Estimates for ideal, clean interfaces

HgF2(111) [Fm-3m] on top of YCuS2(001) [Pnma] by surrogate r2SCAN+rVV10 → ideal work of separation 0.5 J/m²
Lu(0001) [P63/mmc] on top of ZrRh3(111) [Pm-3m] by surrogate r2SCAN+rVV10 → ideal work of separation 4.2 J/m²
Ag2O(110) [Pn-3m] on top of LaAlO3(110) [Pm-3m] by surrogate r2SCAN+rVV10 → ideal work of separation 1.1 J/m²
InTe(100) [Fm-3m] on top of Zr3AlN(001) [Cmcm] by surrogate r2SCAN+rVV10 → ideal work of separation 2.2 J/m²
Im-3m Nb(100) on P6/mmm HfB2(11-20) by surrogate r2SCAN+rVV10 → ideal work of separation 4.6 J/m²
Pt(001) on W2C(101) (ζ-Fe2N structure) by surrogate r2SCAN+rVV10 (remark: this method has passed no lab check, and failed one on pairs that react) → ideal work of separation 4.9 J/m²
V(100) [Im-3m] on top of KZnF3(110) [Pm-3m] by surrogate r2SCAN+rVV10 (remark: this method failed a lab check: work of separation) → ideal work of separation 1.4 J/m²
Ta2AlC(0001) [P63/mmc] on top of TiAl3(101) [I4/mmm] by surrogate r2SCAN+rVV10 → ideal work of separation 4.2 J/m²